# Machine-learning estimates (not simulated directly)

[ML-r2SCAN with HSE06 band edges] LaPt2 on an InGaAs2(110) substrate (remark: this method failed a lab check): electron injection barrier = -0.11 eV
[ML-DFT-r2SCAN] Sn2Co2Ca [No. 38]: direction-averaged coefficient of linear thermal expansion (CLTE) at 300 K = 14.6 ppm/°C
[an ML model of the study of a defect (r2SCAN, against HSE06's band edges)] MgCu3Ba6Li7Ge4Si2S24 [No. 1], Sb_S defect (remark: further charges may be stable): ΔHf of the defect at EF = E_VBM + Eg/2 in its most favorable growth limit = 1.89 eV
[ML-HSE06 + spin-orbit coupling] Zn0.875Cd0.125S0.3125Se0.6875–In0.1875Al0.0625Ga0.75As0.625P0.375 heterointerface, strained to AlAs (001) (remark: this method failed a lab check): band offset CBM(second layer) − CBM(first layer) = 0.06 eV